Predictions of a model fitted to DFT for real and hypothetical materials.

(20-21)-oriented Mn2 Na14 Se9 surface (space group P-3, No. 147), from the bulk band edges; ML-hybrid DFT (HSE06); ionisation energy: 4.2 eV
(100)-oriented Li3 Se4 Si1 surface (space group P-1, No. 2), from the bulk band edges; ML-DFT (r2SCAN); ionisation energy: 5.5 eV
(111)-oriented O6 Rh1 Sb1 Sr2 surface (space group Fm-3m, No. 225), from the bulk band edges; ML-DFT (r2SCAN); ionisation energy: 4.1 eV
Sr4Rb2O7 (space group P21/c), (001) surface, from the bulk band edges; ML-hybrid DFT (HSE06); ionisation energy: 3.1 eV
(101)-oriented Cd2 F7 K3 surface (space group I4/mmm, No. 139), from the bulk band edges; ML-hybrid DFT (HSE06); ionisation energy: 7.2 eV
(010)-oriented Be1 C1 N2 surface (space group Pca21, No. 29), from the bulk band edges; ML-DFT (r2SCAN); ionisation energy: 6.4 eV
(011)-oriented F6 Li2 V1 surface (space group P2/m, No. 10), from the bulk band edges; ML-DFT (r2SCAN); ionisation energy: 7.7 eV
(100)-oriented indium fluoride surface (space group Pnma, No. 62), from the bulk band edges; ML-DFT (r2SCAN); ionisation energy: 10.9 eV